# Learned estimates of DFT results (not simulated directly)

[ML-HSE06] LiInP2 (space group P-421m): predicted VBM–CBM gap = 1.7 eV
[ML-G0W0 with spin-orbit coupling] Sr3CaTe2Se2 (space group P21): predicted VBM–CBM gap = 3.3 eV